Surrogate-model predictions

I4_1/amd YSi2(001) on top of P2_1/c SrNb2O6(011) / ML-estimated r2SCAN+rVV10 (remark: this method failed a lab check: work of separation) / work of separation: 0.8 J m-2
Fm-3m ThN(100) on top of P-1 Nb2Se9(001) / ML-estimated r2SCAN+rVV10 (remark: this method failed a lab check: work of separation) / work of separation: 2 J m-2
Pm-3m ScPt(111) on top of P4/mmm TiAl(001) / ML-estimated r2SCAN+rVV10 / work of separation: 3.7 J m-2
Fm-3m La(111) on Fd-3m Si(100) / ML-estimated r2SCAN+rVV10 (remark: this method failed a lab check: work of separation) / work of separation: 3 J m-2